Predictions of a model fitted to DFT for known or invented materials (not calculations).

[ML-r²SCAN] SrPt₁₀Bi [Pmmm, No. 47]: reflectance at 650 nm = 65.2 %
[ML-r²SCAN] Y6Ru5Cu [Immm]: reflectance at 650 nm = 55.2 %
[ML-r²SCAN] SrAuZn₃ [P4/nmm, No. 129]: reflectance at 650 nm = 72.8 %
[ML-r²SCAN] Hf₂Zr₂In₁₂RhS₂₀ [Fd3̄m, No. 227]: reflectance at 650 nm = 24.1 %
[ML-r²SCAN] Te₃Os₂ [P4/mbm, No. 127]: reflectance at 650 nm = 44.5 %
[ML-r²SCAN] MgPd₂La [Fm3̄m, No. 225]: reflectance at 650 nm = 56.7 %
[ML-r²SCAN] Hf₃Ta₆Al₂Bi₂Au₂₄ [R3̄m, No. 166]: reflectance at 650 nm = 59.9 %
[ML-r²SCAN] HfZr₃Sr₂As₂ [P3m1, No. 156]: reflectance at 650 nm = 46.1 %
[ML-r²SCAN] Ti4ZnInC2 [P-6m2]: reflectance at 650 nm = 45.7 %
[ML-r²SCAN] Pd₂Au₅Rh₄ [P2/m, No. 10]: reflectance at 650 nm = 71.7 %
[ML-r²SCAN+rVV10] CuSnHfTeSe₂ [P2/m, No. 10]: reflectance at 650 nm = 41.0 %
[ML-r²SCAN] HoMgGa [Pnma, No. 62]: reflectance at 650 nm = 57.2 %
[ML-r²SCAN] CaIr2 [Fd-3m]: reflectance at 650 nm = 71.3 %
[ML-r²SCAN] ordered Ba₀.₄Sr₀.₆Sn₂ [R3, No. 146]: reflectance at 650 nm = 57.9 %
[ML-r²SCAN] Au₄In₂Ga [P321, No. 150]: reflectance at 650 nm = 76.4 %
[ML-r²SCAN] Ca₈IrGa₂ [C2/m, No. 12]: reflectance at 650 nm = 53.4 %
[ML-r²SCAN+rVV10] V10B4SeS [I-4m2]: reflectance at 650 nm = 56.4 %
[ML-r²SCAN] Sr6Al10Zn2CuAg8 [Cm]: reflectance at 650 nm = 59.5 %
[ML-r²SCAN] Na₂AsMg₆ [P6/mmm, No. 191]: reflectance at 650 nm = 66.4 %
[ML-r²SCAN] Rh₂TaAl [P4/mmm, No. 123]: reflectance at 650 nm = 55.2 %
[ML-r²SCAN] FrEr2Ga12 [Pmm2]: reflectance at 650 nm = 66.5 %
[ML-r²SCAN] Pd₈AlP₂ [Immm, No. 71]: reflectance at 650 nm = 59.4 %
[ML-r²SCAN+rVV10] AgSn4Te5 [I4/mmm]: reflectance at 650 nm = 69.0 %
[ML-r²SCAN] Sc₃IrGa₃Sn₂ [P6̄2m, No. 189]: reflectance at 650 nm = 50.3 %